Machine-learning estimates, not calculations

* Cmc21 MoP2(010) on Immm Rb2PtS2(001): estimated r2SCAN+rVV10 (remark: this method failed a lab check: work of separation) interfacial work of separation 0.55 J m⁻²
* CuPd(110) on Li2SiO3(100) (lithium metasilicate structure): estimated r2SCAN+rVV10 (remark: this method failed a lab check: a work of adhesion's change between two substrates) interfacial work of separation 0.66 J m⁻²
* R-3c AlF$_{3}$ (01-12) covered by P6$_{4}$22 TaSi$_{2}$ (10-10): estimated r2SCAN+rVV10 (remark: this method failed a lab check: work of separation) interfacial work of separation 0.77 J m⁻²
* Cmce Ga (001) covered by Pnma PtSi (100): estimated r2SCAN+rVV10 interfacial work of separation 2.08 J m⁻²
* Fm-3m Xe (111) covered by R-3m BaTiF$_{6}$ (11-20): estimated r2SCAN+rVV10 interfacial work of separation 0.11 J m⁻²
* I-4 ZnGa2Te4(100) on P4/nmm ThOTe(001): estimated r2SCAN+rVV10 interfacial work of separation 0.21 J m⁻²
* Fm-3m RbBr (100) covered by I-42d SiO$_{2}$ (001): estimated r2SCAN+rVV10 interfacial work of separation 1.03 J m⁻²
* Fm-3m La (111) covered by P-6m2 WN (10-10): estimated r2SCAN+rVV10 interfacial work of separation 3 J m⁻²
* Fm-3m Cu(111) on F-43m ScPdSb(100): estimated r2SCAN+rVV10 (remark: this method failed a lab check: work of separation) interfacial work of separation 1.95 J m⁻²
* F-43m NbRuSb (110) covered by P6/mmm MgB$_{2}$ (0001): estimated r2SCAN+rVV10 (remark: this method failed a lab check: work of separation) interfacial work of separation 3.85 J m⁻²
* Pm-3m NdB6(111) on P42/mmc PtS(110): estimated r2SCAN+rVV10 (remark: this method failed a lab check: work of separation) interfacial work of separation 1.85 J m⁻²
* Fm-3m NdTe (100) covered by Im-3m Nb (110): estimated r2SCAN+rVV10 interfacial work of separation 2.03 J m⁻²
* R-3 Ba$_{2}$BiSbO$_{6}$ (0001) covered by Pmmm KAuO$_{2}$ (001): estimated r2SCAN+rVV10 interfacial work of separation 0.6 J m⁻²
* P4/mmm K$_{2}$PdCl$_{4}$ (111) covered by Fm-3m Co$_{2}$FeAl (100): estimated r2SCAN+rVV10 (remark: this method failed a lab check: work of separation) interfacial work of separation 1.42 J m⁻²
* Pm-3m MgAg(110) on Cmcm CaTi2O4(010): estimated r2SCAN+rVV10 interfacial work of separation 1.68 J m⁻²
* I4/mmm K2MgH4(001) on Pm-3m SrTiO3(100): estimated r2SCAN+rVV10 interfacial work of separation 1.72 J m⁻²
* Si-ended W$_{5}$Si$_{3}$ (110) (W5Si3 structure)–Ir (111) interface: estimated r2SCAN+rVV10 (remark: this method has passed no lab check, and failed one on pairs that react) interfacial work of separation 4.28 J m⁻²
* P-3m1 CaMg2Bi2(0001) on F-43m InP(111)A: estimated r2SCAN+rVV10 interfacial work of separation 1.02 J m⁻²
* Cmce P (010) covered by Fm-3m Ir (100): estimated r2SCAN+rVV10 (remark: this method failed a lab check: work of separation) interfacial work of separation 3.6 J m⁻²
* P4/mbm V$_{3}$B$_{2}$ (100) covered by Cmcm Y$_{3}$Ge$_{4}$ (001): estimated r2SCAN+rVV10 interfacial work of separation 3.24 J m⁻²
* Pm-3m TiIr$_{3}$ (100) covered by Pnnm CrB$_{4}$ (101): estimated r2SCAN+rVV10 interfacial work of separation 5.3 J m⁻²
* C (001) (diamond structure)–Mo (110) interface: estimated r2SCAN+rVV10 (remark: this method failed its lab check) interfacial work of separation 4.22 J m⁻²
* SiC (10−10) (4H structure)–Bi (0001) interface: estimated r2SCAN+rVV10 (remark: this method failed its lab check) interfacial work of separation 1.2 J m⁻²
* MoB (112) (α-MoB structure)–Al (111) interface: estimated r2SCAN+rVV10 (remark: this method has passed no lab check, and failed one on pairs that react) interfacial work of separation 3.07 J m⁻²